# Machine-learning estimates for materials that may not exist

At the ML-r²SCAN+rVV10 level, ordered W$_{0.5}$Mo$_{0.5}$Te$_{0.5}$Se$_{0.5}$S (P3m1) (remark: without LO-TO splitting) shows an ω$_{max}$(Γ) of 432 cm^-1.

At the ML-r²SCAN+rVV10 level, Y3BiS6 (P21/m) (remark: without LO-TO splitting) shows an ω$_{max}$(Γ) of 336 cm^-1.

According to ML-r²SCAN, A-site-ordered spinel Cr$_{4}$CuInS$_{8}$ (remark: without LO-TO splitting) has an ω$_{max}$(Γ) of 389 cm^-1.

At the ML-r²SCAN+rVV10 level, ordered Rb$_{0.5}$K$_{0.5}$CdAs (P$\bar{3}$m1) (remark: without LO-TO splitting) shows an ω$_{max}$(Γ) of 192 cm^-1.

At the ML-r²SCAN+U level, CoTiO3 (R-3) (remark: without LO-TO splitting) shows an ω$_{max}$(Γ) of 690 cm^-1.

According to ML-r²SCAN, Dion–Jacobson layered perovskite Nb$_{3}$O$_{10}$Pb$_{2}$Rb (remark: without LO-TO splitting) has an ω$_{max}$(Γ) of 880 cm^-1.

At the ML-r²SCAN+U level, CoHfO$_{11}$Sc$_{2}$Zr$_{2}$ (P$\bar{1}$) (remark: without LO-TO splitting) shows an ω$_{max}$(Γ) of 742 cm^-1.

According to ML-r²SCAN+U, AlMoO$_{3}$ (R3m) (remark: without LO-TO splitting) has an ω$_{max}$(Γ) of 739 cm^-1.

At the ML-r²SCAN level, BaMgO$_{6}$SrTe (C2/m) (remark: without LO-TO splitting) shows an ω$_{max}$(Γ) of 765 cm^-1.

According to ML-r²SCAN, GaRh$_{2}$SbTa$_{2}$ (I$\bar{4}$2d) (remark: without LO-TO splitting) has an ω$_{max}$(Γ) of 249 cm^-1.

At the ML-r²SCAN level, B$_{2}$C$_{2}$Mg (I4/mcm) (remark: without LO-TO splitting) shows an ω$_{max}$(Γ) of 1295 cm^-1.

At the ML-r²SCAN level, Be$_{31}$La$_{2}$Si$_{2}$ (P$\bar{3}$) (remark: without LO-TO splitting) shows an ω$_{max}$(Γ) of 790 cm^-1.

At the ML-r²SCAN level, AlF3 (R3) (remark: without LO-TO splitting) shows an ω$_{max}$(Γ) of 683 cm^-1.

According to ML-r²SCAN, N$_{5}$Si$_{3}$ (P6$_{3}$/mcm) (remark: without LO-TO splitting) has an ω$_{max}$(Γ) of 1325 cm^-1.

According to ML-r²SCAN, Bi$_{2}$In$_{2}$Mn$_{3}$Pd$_{5}$ (C2/m) (remark: without LO-TO splitting) has an ω$_{max}$(Γ) of 197 cm^-1.

According to ML-r²SCAN, Nb$_{2}$O$_{5}$V (C2/c) (remark: without LO-TO splitting) has an ω$_{max}$(Γ) of 726 cm^-1.

According to ML-r²SCANh, Ti2PoO6 (P-1) (remark: without LO-TO splitting) has an ω$_{max}$(Γ) of 823 cm^-1.

At the ML-r²SCAN+U level, O$_{6}$TiVY$_{2}$ (P2$_{1}$/c) (remark: without LO-TO splitting) shows an ω$_{max}$(Γ) of 659 cm^-1.

According to ML-r²SCAN, Mn3Nb4CoGe7 (I4/mmm) (remark: without LO-TO splitting) has an ω$_{max}$(Γ) of 315 cm^-1.

According to ML-r²SCAN, As$_{8}$Mn$_{3}$O$_{32}$Sr$_{4}$Ti (I$\bar{4}$m2) (remark: without LO-TO splitting) has an ω$_{max}$(Γ) of 940 cm^-1.

According to ML-r²SCAN+U, Ga$_{4}$Mn$_{3}$O$_{12}$Rh (Im$\bar{3}$) (remark: without LO-TO splitting) has an ω$_{max}$(Γ) of 699 cm^-1.

At the ML-r²SCAN level, BaCa3F8 (Pm-3m) (remark: without LO-TO splitting) shows an ω$_{max}$(Γ) of 382 cm^-1.

At the ML-r²SCAN level, BaLiNbO$_{4}$ (P31c) (remark: without LO-TO splitting) shows an ω$_{max}$(Γ) of 874 cm^-1.

At the ML-HSEsol level, O$_{4}$TeZn (P2/c) (remark: without LO-TO splitting) shows an ω$_{max}$(Γ) of 808 cm^-1.